Estimates for ideal, clean interfaces

Q: What does ML-r2SCAN+rVV10 give for the Pnma Pt<sub>3</sub>Ge<sub>2</sub>(001)/Fm-3m Co<sub>2</sub>MnSn(111) interface?
A: The separation work is 3.28 J m-2.

Task: estimate the ML-r2SCAN+rVV10 result for the Pm-3m ScRh<sub>3</sub>(100)/I4/mmm PbF<sub>4</sub>(001) interface (remark: this method failed a lab check: work of separation).
Answer: separation work 6.38 J m-2

Task: estimate the ML-r2SCAN+rVV10 result for the Fm-3m Ag(110)/R-3m NaHF<sub>2</sub>(01-12) interface (remark: this method failed a lab check: work of separation).
Answer: separation work 0.34 J m-2

Task: estimate the ML-r2SCAN+rVV10 result for I-4 ZnAl2Se4(100) on Pnnm RuAs2(010).
Answer: separation work 0.62 J m-2

Task: estimate the ML-r2SCAN+rVV10 result for the Pm-3m RuAl(100)/Pnma GeS(100) interface (remark: this method failed a lab check: work of separation).
Answer: separation work 3.47 J m-2

Q: What does ML-r2SCAN+rVV10 give for the P4/nmm TaMoN(001)/Cmcm Zr<sub>3</sub>AlN(021) interface?
A: The separation work is 2.78 J m-2.

Task: estimate the ML-r2SCAN+rVV10 result for the P6<sub>3</sub>/mmc Co(10-10)/I4/mmm La<sub>2</sub>O<sub>2</sub>Te(102) interface (remark: this method failed a lab check: work of separation).
Answer: separation work 1.28 J m-2

Q: What does ML-r2SCAN+rVV10 give for the La(111)/WB(112) interface (remark: this method has passed no lab check, and failed one on pairs that react)?
A: The ideal work of separation (W<sub>sep</sub>) is 3.23 J m-2.

Task: estimate the ML-r2SCAN+rVV10 result for the Pm-3n Cr<sub>3</sub>Si(110)/Pm-3m Cu<sub>3</sub>Au(100) interface.
Answer: separation work 4.19 J m-2

Task: estimate the ML-r2SCAN+rVV10 result for the Pbam Ti<sub>9</sub>Se<sub>2</sub>(010)/Fm-3m Ni(100) interface.
Answer: separation work 3.89 J m-2

Q: What does ML-r2SCAN+rVV10 give for the Pnma Cr<sub>3</sub>C<sub>2</sub>(101)/I-42d ZnGeAs<sub>2</sub>(101) interface (remark: this method failed a lab check: work of separation)?
A: The separation work is 2.26 J m-2.

Q: What does ML-r2SCAN+rVV10 give for the Im-3m V(100)/Fm-3m NaBr(110) interface (remark: this method failed a lab check: work of separation)?
A: The separation work is 0.57 J m-2.

Task: estimate the ML-r2SCAN+rVV10 result for the P4/mmm TiAl(110)/Pnnm RuAs<sub>2</sub>(010) interface (remark: this method failed a lab check: work of separation).
Answer: separation work 2.57 J m-2

Q: What does ML-r2SCAN+rVV10 give for the F-43m VFeSb(110)/P2<sub>1</sub>/c Ca<sub>3</sub>WO<sub>6</sub>(010) interface?
A: The separation work is 1.86 J m-2.

Q: What does ML-r2SCAN+rVV10 give for the Cmcm NiB(110)/Fm-3m ScS(100) interface?
A: The separation work is 2.11 J m-2.

Task: estimate the ML-r2SCAN+rVV10 result for the I4/mcm Mo<sub>5</sub>Ge<sub>3</sub>(101)/I4/mcm Nb<sub>5</sub>Si<sub>3</sub>(101) interface.
Answer: separation work 5.21 J m-2